InY4S3 (Pm-3m, #221) / ML-DFT (r2SCAN) / bulk resistivity at room temperature 28.6 uOhm cm
Fe3In2MnMg6B12 (I4/mmm, #139) / ML-DFT (r2SCAN) / bulk resistivity at room temperature 30.5 uOhm cm
Ta12VO33 (C2) / ML-DFT (r2SCAN) / bulk resistivity at room temperature 97 uOhm cm
Ir2Au3Ge3 (P3, #143) / ML-DFT (r2SCAN) / bulk resistivity at room temperature 58 uOhm cm
PdSr4 (Pm-3m, #221) / ML-DFT (r2SCAN) / bulk resistivity at room temperature 20.2 uOhm cm
Co9ZrMg2 (R-3m, #166) / ML-PBEsol + SOC / bulk resistivity at room temperature 34.1 uOhm cm
Ru2YGe2 (I213, #199) / ML-DFT (r2SCAN) / bulk resistivity at room temperature 76 uOhm cm
SnHfNi2 (P63/mmc, #194) / ML-PBEsol + SOC / bulk resistivity at room temperature 35.6 uOhm cm
Pt3Pd3CuZr6Mg2 (P3m1, #156) / ML-DFT (r2SCAN) / bulk resistivity at room temperature 88 uOhm cm
Sc8AlC4 (I4/m) / ML-DFT (r2SCAN) / bulk resistivity at room temperature 63 uOhm cm
Cu4ZrSc5 (P4mm, #99) / ML-DFT-PBEsol / bulk resistivity at room temperature 46.0 uOhm cm
GaY4Te (Pnma, #62) / ML-DFT (r2SCAN) / bulk resistivity at room temperature 150 uOhm cm